Estimates from a network trained on simulations for real and hypothetical materials (not simulated directly).

Formula & Space group & System & Theory & Remark & Result \\
\hline
LaNi2Ge2 & I4/mmm & (001) surface & ML-RPBE & - & adsorption energy of H by RPBE -0.07 eV \\
InMo₃WCl₁₈ & P2₁ & - & ML-r2SCAN+U+rVV10 and HSE06 & - & static dielectric constant 5.78 \\
monolayer ZrSe2 on HfSiS & - & - & ML-r2SCAN+rVV10 with HSE06 band edges & this method failed a lab check & electron barrier 0.24 eV \\
In₈PtSe₁₄ & P4₁22 & - & ML-r2SCAN & - & mean electron effective mass 0.158 m_e \\
Bi₂O₃ & P2₁/c & C_O center & ML-r2SCAN with HSE06 band edges & further charges may be stable & transition level above valence band (0/-1) 1.81 eV \\
Ag₆CaO₄ & C2/c & - & ML-r2SCAN, quasi-harmonic to first order & - & mean linear thermal expansion at 300 K by r2SCAN 9.1 10⁻⁶/K \\
amorphous La₀.₇Hf₀.₃ON₀.₄₃/1L MoS₂ interface & - & - & ML-r2SCAN with hybrid band edges & a learned potential made the glass; this method failed a lab check & electron barrier 2.75 eV \\
LaIr₅/InGaP₂(110) & - & - & ML-r2SCAN with HSE06 band edges & this method failed a lab check & electron barrier 0.75 eV \\
RhPtZnGe & F4̄3m & - & ML-r2SCAN & - & formation energy -0.39 eV/atom \\
a-SiO₂/a-HfO₂ interface with Y–Tc oxide interlayer (cation ratio 75:25) & - & - & ML-r2SCAN & a learned potential made the glass; this method failed a lab check; the HfO2 is largely crystalline & threshold shift -0.362 V \\
NbTe₂(101̄)/SrHfO₃(010) interface & - & - & ML-r2SCAN+rVV10 with HSE06 band edges & this method failed a lab check & electron barrier 3.71 eV \\
ordered Mg₀.₅Zn₀.₂₅Cd₀.₂₅S & P4/mbm & - & ML-r2SCAN & - & static dielectric constant 7.9 \\